formula & symmetry & theory & remark & predicted band gap [eV] \\
\hline
Pd$_4$Ti$_3$P$_4$ & Pc & ML-HSE06 & - & 0.00 \\
Rb$_4$HI$_3$ & Cmmm & ML-HSE06 & - & 4.36 \\
Na2AlPbIO7 & P2 & ML-DD-r2SCANH with spin-orbit coupling & - & 4.34 \\
C$_{12}$H$_{14}$BiBr$_5$N$_2$ & P2$_1$ & ML-HSE06 & - & 3.03 \\
Fr2Rh3ScF12 & Cc & ML-HSE06 & - & 2.00 \\
Cr$_3$SmNd$_2$O$_9$ & Pnma & ML-HSE06 & 4f levels left out & 4.25 \\
C$_6$H$_5$NO$_2$S$_3$ & P2$_1$/c & ML-HSE06 & - & 2.96 \\
Ba4NiO6 & R-3c & ML-HSE06 & - & 2.56 \\